## Zr3Rh2Ir (P4/mmm)
ML-r²SCAN results
longitudinal sound speed: 4.52 km/s

## Nb6IrCr (Pm-3)
ML-r²SCAN results
longitudinal sound speed: 5.64 km/s

## Ge3ZrFe2O9 (Cm)
ML-r²SCAN results
longitudinal sound speed: 5.60 km/s

## monoclinic CoZr5LaN5 (P21/m)
ML-r²SCAN results
longitudinal sound speed: 6.87 km/s

## Hf2Co6Cu6NiGe2 (P-3m1)
ML-r²SCAN results
longitudinal sound speed: 5.05 km/s

## BaZn3Al2 (Cmcm)
ML-r²SCAN results
longitudinal sound speed: 4.32 km/s

## orthorhombic GaVZr (Imma)
ML-r²SCAN results
longitudinal sound speed: 5.63 km/s

## tetragonal MnZrGeAs (P4/nmm)
ML-r²SCAN results
longitudinal sound speed: 5.38 km/s